# ML estimates

Task: estimate the ML-HSE06 result for amorphous (Ta2O5)0.6(SrO)0.288(SiO2)0.112 (remark: a learned potential made the glass).
Answer: estimated gap with tail states 4.72 eV